These calculated values have been blurred a little, so none is exact

Ru migration by the interstitial mechanism in HfO2 [P21/c] (monoclinic, charge +1, unpaired electrons: 1) was studied in approximate HSE, where its Em in the (1 0 0) plane equals 2.6 eV.